A fitted model's guesses for real and hypothetical materials.

Task: estimate the ML-DFT (r2SCAN) result for CdTe (P4bm).
Answer: orientation-averaged linear expansion coefficient α(300 K) 4.7 ppm/°C

Task: estimate the ML-DFT (r2SCAN) result for Fe$_6$MgGe(0001) (R$\bar{3}$m).
Answer: specific surface energy 1.72 J/m2